Surrogate-model predictions

compound; symmetry; system; functional; remark; E(3+/2+) - E_VBM [eV]
orthorhombic HfO2; Pca21; complex of vanadium in an interstitial position and an I-on-O substitution; ML-estimated hybrid DFT (HSE06); shallow levels aren't counted; 2.97